Hf₂Tc₄Ni₆Rh (space group I-4m2, #119) / ML-r²SCAN / estimated band gap 0.00 eV